Estimated by a model fitted to DFT

* bcc Li(100)/cubic LaRh$_2$(110): estimated r²SCAN+rVV10 work per unit area to separate the interface into two free surfaces 2.1 J m⁻²
* cubic NbN(100)/orthorhombic Ti$_9$Se$_2$(100): estimated r²SCAN+rVV10 work per unit area to separate the interface into two free surfaces 3.7 J m⁻²